Output of a DFT surrogate for materials that may not exist

Calculations on monoclinic Cs2MgSnBr8 in P21/c, no. 14 with ML-r2SCANh yield an ε_s of 6.6.